Approximate values: calculated results with some random noise added.

The value we adopt for the approximate LDA (VASP, on a learned potential's structure) segregation energy normalised per defect of a (10-12) grain boundary in Ru with its tight atom taken out, in a 3-fold cell is about -1.71 eV.
Within the approximate r²SCAN (VASP, on a learned potential's structure, mesh ang: 32) approximation, the segregation energy normalised per defect for a Σ5(310) grain boundary in copper with sulfur segregated to interstitial site 1 takes the value -1.1 eV.
Entry for a Σ5(310) grain boundary in cobalt with carbon segregated to interstitial site 1: approximate r²SCAN (VASP, cutoff ev: 450, mesh ang: 45) segregation energy normalised per defect = about -0.77 eV.
Evaluating the segregation energy normalised per defect for a Σ13(510) grain boundary in Cu with its roomy atom taken out and S for its tight atom with approximate r²SCAN gives about -0.63 eV.
Note that the approximate r²SCAN segregation energy normalised per defect for a (101̄2) grain boundary in Ru with interstitial C at site 2 is -1.1 eV.
Method: approximate LDA (VASP, on a learned potential's structure, mesh ang: 32); property: segregation energy normalised per defect; structure: a (101̄1) grain boundary in Ru with interstitial Cl at site 2; value: -1.34 eV.
Method: approximate r²SCAN; property: segregation energy normalised per defect; structure: the S-doped Ir Σ3(111) GB (substitution at the open site, 3-fold cell); value: about -0.41 eV.
What does approximate r²SCAN (Ansatz, on a learned potential's structure, grain ang: 14, mesh ang: 24) give for the segregation energy normalised per defect of a Σ3(112) grain boundary in W with H in hole 3 and Si for its tight atom? about -0.47 eV.
This section concerns a (112̄2) Ru grain boundary containing one C atom in each of interstitial voids 2 and 3, whose segregation energy normalised per defect in approximate r²SCAN (Ansatz, relaxing) is about -1.23 eV.
When a Σ5(310) grain boundary in molybdenum with oxygen replacing the host atom at the small-volume site is treated with approximate r²SCAN, the segregation energy normalised per defect is about -2.4 eV.
Based on approximate r²SCAN (Ansatz, relaxing), the segregation energy normalised per defect for a Σ5(310) grain boundary in copper with carbon occupying interstice 1 and sulfur replacing the host atom at the spacious site is estimated at about -0.92 eV.
In the approximate r²SCAN (Ansatz, relaxing) description of a Σ11(113) grain boundary in Cu with a vacancy at the tight site in a 2-fold supercell, the segregation energy normalised per defect is 0.02 eV.
Estimated segregation energy normalised per defect for the P-doped Rh Σ11(113) GB (interstitial site 1) (approximate r²SCAN): about -0.83 eV.
The approximate r²SCAN (VASP, cutoff ev: 450, grain ang: 13, mesh ang: 32, relaxed ang: 9) segregation energy normalised per defect for a Σ27(115) grain boundary in Co with Si for its tight atom is -0.44 eV.
The segregation energy normalised per defect that approximate r²SCAN (VASP, on a learned potential's structure, coarse mesh) assigns to the Cu Σ27(115) GB with S segregated to both interstitial position 1 and the large-volume substitutional site in the 2× supercell is about -0.5 eV.
